# Predictions of a model fitted to DFT for possibly hypothetical materials

Task: estimate the ML-r2SCAN+rVV10 with HSE06 band edges result for a cubic AlAs (100)/monoclinic ScAl₃N₄ (010) [wurtzite (11-20)] heterostructure.
Answer: valence-band offset (AlAs minus ScAl₃N₄) 1.77 eV

Task: estimate the ML-DFT (r2SCAN) result for Cd₄MgTe₅ (R3m, rhombohedral) (remark: without LO-TO splitting).
Answer: highest Γ-point phonon frequency 264 cm^-1